Note: every value here is a machine-learned estimate of the named method's result; none was calculated or measured. Some random noise has been added.

The ML-r2SCAN value of the dopant segregation energy (positive if the dopant prefers the semiconductor interior to every interface site) for one Zn atom in an interstitial position at an interface site in the Cr/Si(111) stack (remark: an idealized interface) is -2.1 eV.
The ML-r2SCAN number for the segregation energy (minimum dopant energy over interface sites minus its energy within the semiconductor) of an interstitial Pt atom placed at the CuSe2-on-Ge(111) interface (remark: an idealized interface) is about -1.2 eV.
For an extra Co atom between lattice sites where RhGe meets Si(001) (remark: an idealized interface), the ML-r2SCAN interface segregation energy (lowest-energy interface site minus semiconductor bulk site) is about -1.8 eV.
The ML-r2SCAN prediction for the energy of segregation (dopant at the optimal interface site minus dopant in the semiconductor) of the Zn interstitial at the Si(110) face beneath a layer of PdCu3 (remark: an idealized interface) is about -1.8 eV.
With the ML-r2SCAN functional, the dopant segregation energy (positive if the dopant prefers the semiconductor interior to every interface site) for interstitial F at the interface of Sb (arsenic type) on Si(111) (remark: an idealized interface) works out to -1.44 eV.
Modelling one Ga atom in place of a host Si atom at the TaIr3/Si(110) interface (remark: an idealized interface) with ML-r2SCAN, one finds that the segregation energy per dopant atom is about -0.7 eV.
The interface segregation energy (referenced to the dopant inside the semiconductor, negative if the best interface site attracts it) that ML-r2SCAN assigns to the Zn_i defect at the buried interface of Ti5Ge3-covered SiGe(110) (remark: an idealized interface) is -1.3 eV.
Estimated segregation energy (negative when the best interface site is more stable than a site inside the semiconductor) for the Mo_i defect at the boundary between Si(110) and a film of ScCo (remark: an idealized interface) (ML-r2SCAN): -2.2 eV.
ML-r2SCAN | one Hf atom in an interstitial position at the boundary between Si(001) and a film of amorphous Ta0.6Si0.4O2.3 (remark: an idealized interface; a learned potential made the glass) | solute segregation energy (energy with the dopant at its preferred interface site less that with it in the semiconductor) | about -1.19 eV
For the segregation energy (negative when the best interface site is more stable than a site inside the semiconductor) for the amorphous Dy0.9Si0.1O1.55/SiGe(001) heterointerface hosting a single Na interstitial (remark: an idealized interface; a learned potential made the glass), the ML-r2SCAN value is -3.29 eV.
ML-r2SCAN | one Sc atom in an interstitial position at the plane of contact between amorphous Hf0.9Si0.1O1.45N0.36 and SiGe(001) (remark: an idealized interface; a learned potential made the glass) | interface segregation energy | about -4.5 eV
